Machine-learning estimates, not calculations

Compound; Space group; System; Functional; Remark; Result
zincblende Si0.5Ge0.5; -; K_Si-F_i associate, an ordered alloy; estimated HSE; -; binding energy E_b (n-type limit, E_F = E_c, energy cost of separating the pair) 0.36 eV
diamond cubic silicon; Fd-3m; Cl_i-Fe_i associate; estimated HSE; -; binding energy E_b (neutral pair from neutral constituents, energy cost of separating the pair) 0.7 eV
wurtzite zinc oxide; P63mc; Na_Zn-C_i associate; surrogate HSE; shallow levels aren't counted; trap level E_t − E_v (-1/0) 2.36 eV
polar orthorhombic hafnium oxide; Pca21; Li_Hf-Sr_Hf associate; ML-HSE; -; binding energy E_b (Li_Hf[-1] + Sr_Hf[-2] → (Li_Hf-Sr_Hf)[-3], energy cost of separating the pair) 0.79 eV
3C-silicon carbide; F-43m; migration of the Au_C–V_C pair, singly positive; estimated HSE; -; migration barrier 4.53 eV
hexagonal lanthanum oxide; -; H interstitial neighboring a vanadium interstitial; ML-HSE; -; binding energy E_b (H_i[-1] + vanadium_i[+2] → (H_i-vanadium_i)[+1], energy cost of separating the pair) 0.85 eV
cubic diamond (carbon); -; Li_i-Li_i associate; surrogate HSE; shallow levels aren't counted; trap level E_t − E_v (+1/+2) 2.71 eV
rutile (titanium dioxide); -; In_Ti-Ti_i associate; ML-predicted HSE; shallow levels aren't counted; trap level E_t − E_v (+2/+3) 2.69 eV
zincblende gallium arsenide; -; O_As-Ta_Ga associate; ML-predicted HSE; shallow levels aren't counted; trap level E_t − E_v (-1/0) 1.14 eV
theta-alumina; -; Br_O-F_O associate; ML-estimated HSE; -; binding energy E_b (Br_O[+1] + F_O[+1] → (Br_O-F_O)[+2], energy cost of separating the pair) -0.25 eV
beta-silicon nitride; P63/m; C_i-Na_i associate; estimated HSE; shallow levels aren't counted; trap level E_t − E_v (+2/+3) 0.17 eV
tetragonal germanium dioxide; -; Fe_Ge-V_Ge associate; ML-HSE; -; binding energy E_b (neutral pair from neutral constituents, energy cost of separating the pair) 0.91 eV
2H-MoS2; P63/mmc; Cl on S's site next to Hf on Mo's site; surrogate HSE; -; binding energy E_b (p-type limit, E_F = E_v, energy cost of separating the pair) 0.79 eV
CuAu-I ordered InGaAs2; P-4m2; Nb on In's site next to interstitial O, an ordered alloy; ML-HSE; -; binding energy E_b (neutral pair from neutral constituents, energy cost of separating the pair) 0.35 eV
rutile tin dioxide; -; In_Sn-In_Sn associate; estimated HSE; shallow levels aren't counted; trap level E_t − E_v (0/+1) 0.13 eV
rhombohedral lanthanum aluminate; R-3c; Ga diffusing interstitially, singly positive; ML-estimated r²SCAN; -; migration barrier 1.3 eV